Approximate values from a learned model.

| crystal | method | remark | result |
|---|---|---|---|
| cubic Cu₃VS₄(110)/cubic boron arsenide (110) heterostructure | ML-r2SCAN+rVV10 with HSE06 band edges | - | barrier height for holes going from Cu₃VS₄ to BAs -0.59 eV |
| Fmmm Cs2P3(111) on R-3m RbSmSe2(10-14) | ML-r2SCAN+rVV10 with HSE06 band edges | 4f levels left out | barrier height for holes going from Cs₂P₃ to RbSmSe₂ 1.27 eV |
| P63mc GaN(11-20) on P21/c La2Si2O7(001) | ML-r2SCAN+rVV10 with HSE06 band edges | - | barrier height for holes going from GaN to La₂Si₂O₇ 1.57 eV |
| perovskite gadolinium scandate (001)/orthorhombic lanthanum gallate (001) heterostructure | ML-r2SCAN+rVV10 with HSE06 band edges | 4f levels left out | barrier height for holes going from GdScO₃ to LaGaO₃ 0.27 eV |
| F-43m ZnSe(110) on R3m InSe(0001), fit 2 | ML-r2SCAN+rVV10 with HSE06 band edges | - | barrier height for holes going from ZnSe to InSe -0.48 eV |
| cubic barium zirconate (110)/cubic magnesium aluminate (110) heterostructure | ML-r2SCAN+rVV10 with HSE06 band edges | - | barrier height for holes going from BaZrO₃ to MgAl₂O₄ 0.44 eV |
| Cmc21 Zn2PN3(100) on Fd-3m Si(110) | ML-r2SCAN+rVV10 with HSE06 band edges | - | barrier height for holes going from Zn₂PN₃ to Si -1.88 eV |
| I4122 CdAs2(100) on R3m GeTe(11-20) | ML-r2SCAN+rVV10 with HSE06 band edges | - | barrier height for holes going from CdAs₂ to GeTe -0.50 eV |
| hexagonal lithium arsenide (0001)/Al₂AsP(100) [P4̄m2] [zincblende (110)] heterostructure | ML-r2SCAN+rVV10 with HSE06 band edges | - | barrier height for holes going from Li₃As to Al₂AsP 0.68 eV |
| tetragonal krypton difluoride (112)/tetragonal InGaAs₂(100) [zincblende (110)] heterostructure | ML-r2SCAN+rVV10 with HSE06 band edges | - | barrier height for holes going from KrF₂ to InGaAs₂ -2.79 eV |
| tetragonal barium trisulfide (100)/hexagonal boron nitride (0001) heterostructure | ML-r2SCAN+rVV10 with HSE06 band edges | - | barrier height for holes going from BaS₃ to BN 0.93 eV |
| I4/mmm Bi2O2Se(103) on P4/nmm SnO(001) | ML-r2SCAN+rVV10 with HSE06 band edges | - | barrier height for holes going from Bi₂O₂Se to SnO -0.84 eV |